Properties predicted by machine learning.

With ML-r2SCAN+rVV10, we obtain for 1L Bi2Se3 supported on VTe2 an energy per unit area to separate the interface into unrelaxed slabs of 0.3 J/m². With ML-r2SCAN+rVV10, we obtain for 1L WS2 supported on VTe2 an energy per unit area to separate the interface into unrelaxed slabs of 0.3 J/m². Calculations on 1L ZrNCl supported on NbS2 with ML-r2SCAN+rVV10 yield an energy per unit area to separate the interface into unrelaxed slabs of 0.2 J/m². Calculations on 1L Bi2Te3 supported on TiS2 with ML-r2SCAN+rVV10 yield an energy per unit area to separate the interface into unrelaxed slabs of 0.3 J/m². With ML-r2SCAN+rVV10, we obtain for monolayer ZrS2 on VN(100) an energy per unit area to separate the interface into unrelaxed slabs of 0.9 J/m². Calculations on 1L PtTe2 supported on IrO2(110) with ML-r2SCAN+rVV10 yield an energy per unit area to separate the interface into unrelaxed slabs of 1.2 J/m². With ML-r2SCAN+rVV10, we obtain for 1L GeSe supported on Bi(01-12) an energy per unit area to separate the interface into unrelaxed slabs of 0.4 J/m². With ML-r2SCAN+rVV10, we obtain for 1L BiOCl supported on Os(10-10) an energy per unit area to separate the interface into unrelaxed slabs of 0.6 J/m². Calculations on monolayer BiOI on Ti2CCl2 with ML-r2SCAN+rVV10 yield an energy per unit area to separate the interface into unrelaxed slabs of 0.2 J/m². With ML-r2SCAN+rVV10, we obtain for monolayer WSe2 on Rh(100) an energy per unit area to separate the interface into unrelaxed slabs of 1.4 J/m². With ML-r2SCAN+rVV10, we obtain for monolayer α-In2Se3 (octahedral In down) on Co(0001) an energy per unit area to separate the interface into unrelaxed slabs of 2.2 J/m². With ML-r2SCAN+rVV10, we obtain for 1L BiOCl supported on Zr(0001) an energy per unit area to separate the interface into unrelaxed slabs of 4.9 J/m².